Rough figures, taken from calculations and perturbed at random.

For the Sr(La)–N(O) center in rhombohedral LaAlO3 (R-3c) (remark: the host may rearrange around N_O–Sr_La(+1)), we find the approximate HSE (+2/+1) defect level above the top of the valence band to be 1.25 eV.
Evaluating the (0/-1) defect level above the top of the valence band for the H(i)–Ti(Mg) center in rocksalt MgO with approximate HSE gives about 5.24 eV.
With approximate HSE, the (+2/+1) defect level above the top of the valence band for La on Al's site next to La on Al's site in α-Al2O3 (R-3c) is 0.55 eV.
With exchange and correlation described by approximate r²SCAN, the (+2/0) defect level above the top of the valence band for the Al(Zn)–Al(Zn) center in zincblende ZnS is about 2.64 eV.
For a system consisting of the V(O)–S(O) center in monoclinic Ga2O3, the approximate PBE0 (+4/+2) defect level above the top of the valence band is about 1.62 eV.
In approximate PBE0, the (-2/-4) defect level above the top of the valence band associated with the O(i)–Si(Hf) center in m-HfO2 (remark: some electrons of Si_Hf–O_i(-4) may be the host's own; Si_Hf–O_i(-4) may not be converged) is 5.49 eV.
[approximate PBE0] The (-2/-3) defect level above the top of the valence band for C on N's site next to Li on Al's site in wurtzite AlN (P63mc) (remark: C_N–Li_Al can rearrange into a lower defect) is 4.09 eV.
Our approximate HSE estimate of the (+7/+5) defect level above the top of the valence band for the Si(Al)–C(O) center in corundum (Al2O3) (remark: the host may rearrange around C_O–Si_Al(+7); C_O–Si_Al(+7) may not be converged; C_O–Si_Al(+5) has rearranged away from the named sites; C_O–Si_Al(+5) may not be converged; the host may rearrange around C_O–Si_Al(+5)) is 0.30 eV.
The entry for the H(i)–H(i) center in 2H-WSe2 records the approximate r²SCAN (+2/0) defect level above the top of the valence band as about -0.01 eV.
The short answer is that the approximate r²SCAN (+1/0) defect level above the top of the valence band for Hf on Y's site next to Zr on Y's site in cubic Y2O3 (Ia-3) is 4.15 eV.
For the (-1/-2) defect level above the top of the valence band of the Ta(Hf)–Si(Hf) center in monoclinic HfO2 (remark: some electrons of Si_Hf–Ta_Hf(-2) may be the host's own), approximate r²SCAN yields 4.15 eV.
